Estimated by a model fitted to DFT

Calculations on an extra Fe atom between lattice sites in the first coordination shell of one Ru atom in place of a host C atom in cubic diamond (C) with estimated HSE06 (remark: shallow levels aren't counted) yield a ε(+3/+2) referenced to the valence band edge of 0.46 eV.
With ML-estimated HSE06, we obtain for a C interstitial paired with interstitial H in α-Al2O3 in R-3c (remark: shallow levels aren't counted) a transition level below conduction band (0/-1) of 3.72 eV.
With ML-HSE06, we obtain for a complex of K substituting for La and Sb in place of one La atom in rhombohedral LaAlO3 in R-3c a binding energy at E_F = mid-gap of 0.81 eV.
With ML-estimated HSE06, we obtain for S_O–V_O pair [+2] in LiTaO3 in R3c (rhombohedral) a migration enthalpy of 2.01 eV.
With estimated HSE06, we obtain for Ga on the Zn site paired with a Ta_Zn substitution in wurtzite ZnO in P63mc (remark: shallow levels aren't counted) a transition level above valence band (+4/+3) of 1.39 eV.
Calculations on W_Zn bound to a nearest-neighbour Zn vacancy [+2] in zinc-blende ZnSe with ML-estimated r2SCAN yield a migration barrier of 2.02 eV.
Calculations on a complex of Ge on the C sublattice and F at an interstitial site at nearest-neighbour separation in 4H-SiC in P63mc with surrogate HSE06 yield a stabilization energy of the pair in Ge_C(0) + F_i(-1) → Ge_C–F_i(-1) of 0.24 eV.
Calculations on a V_In vacancy beside a Ba_In substitution in CuAu-type InGaAs2 (an ordered alloy) with ML-HSE06 (remark: shallow levels aren't counted) yield a location of ε(0/-1) above the valence band edge of 0.44 eV.
Calculations on an interstitial Cu atom directly beside an interstitial Cr atom in bromellite (BeO) with ML-HSE06 (remark: shallow levels aren't counted) yield a thermodynamic charge transition level (+5/+4) from the valence band of 1.25 eV.
Calculations on the V_N-Cr_i pair in alpha-GaN with ML-estimated HSE06 yield a binding energy (positive if they attract) (Fermi level at the conduction band's bottom) of 2.49 eV.
With surrogate HSE06, we obtain for a nearest-neighbor pair of K replacing a Si atom and substitutional Ca on the Si sublattice in beta-Si3N4 a binding energy associated with Ca_Si(0) + K_Si(0) → Ca_Si–K_Si(0) of 2.47 eV.
With surrogate HSE06, we obtain for Fe occupying one In site and the As-on-O substitution side by side in bixbyite In2O3 in Ia-3 a defect-pair binding energy for As_O(0) + Fe_In(0) → As_O–Fe_In(0) of 1.08 eV.
Calculations on the Zr_Ge-V_Ge pair in rutile GeO2 with estimated HSE06 (remark: shallow levels aren't counted) yield a -2/-3 level relative to the VBM of 1.84 eV.
With surrogate HSE06, we obtain for interstitial N next to interstitial vanadium (V, which isn't a vacancy) in diamond cubic Si in Fd-3m an Eb (EF at the VBM, positive if bound) of 1.2 eV.
With estimated HSE06, we obtain for the first-neighbour pair formed by Be on the Hf sublattice and a single Cd atom replacing Hf in ferroelectric orthorhombic HfO2 (remark: shallow levels aren't counted) a thermodynamic charge transition level (+1/0) from the valence band of 0.7 eV.
Calculations on N migration by the vacancy mechanism in AlAs in F-43m (zinc-blende, on As's site, paired with a vacancy of As, charge 0) with ML-predicted HSE06 yield an energy barrier for diffusion (excluding formation) of 2.67 eV.